Output of a DFT surrogate for known or invented materials.

monoclinic MgV₂O₆ (001) with a cubic MnS (100) overlayer by ML-r²SCAN+rVV10 with HSE06 band edges => valence-band offset (film minus the substrate) 2.65 eV
rhombohedral Bi₂Te₃ (0001) with a rhombohedral Bi₂Se₃ (0001) overlayer by ML-r²SCAN+rVV10 with HSE06 band edges => valence-band offset (film minus the substrate) -0.38 eV
Pnma PrScO3(001) on P-1 CaGe2O5(10-1) by ML-r²SCAN+rVV10 with HSE06 band edges (remark: 4f levels left out) => valence-band offset (film minus the substrate) 0.61 eV
pyrochlore-type La₂Zr₂O₇ (110) with a rhombohedral MgTiO₃ (101̄4) overlayer by ML-r²SCAN+rVV10 with HSE06 band edges => valence-band offset (film minus the substrate) -0.80 eV